These calculated values have been blurred a little, so none is exact

[approximate HSE06 hybrid DFT] monoclinic HfO2 (P2_1/c), hafnium-site aluminum neighboring hafnium-site calcium (remark: the host may rearrange around Al_Hf–Ca_Hf(0); the host may rearrange around Ca_Hf(0)): E_bind (positive if bound) for (Al_{Hf}-Ca_{Hf})^{0} from Al_{Hf}^{0} + Ca_{Hf}^{0} = 1.31 eV